compound; space group; theory; total IR intensity [km/mol]
hexagonal K3Al2H9; P63/mmc, no. 194; ML-r²SCAN; 18099
monoclinic LiNd2AmO6; P21/c, no. 14; ML-r2SCAN and HSE06; 8205
NaBa3SbO6; R-3c; ML-r2SCAN+rVV10 and HSE06; 6538
triclinic BaCa10ZnB3N11; P-1, no. 2; ML-r²SCAN; 21201
CuGeP2O7; Cm; ML-r2SCAN+U and HSE06; 9070
Ga13BiAs12; R3; ML-r²SCAN; 3866
hexagonal NaSb3F10; P63, no. 173; ML-r²SCAN; 4213
triclinic Rb6CuSi2O8; P-1, no. 2; ML-r2SCAN and HSE06; 6769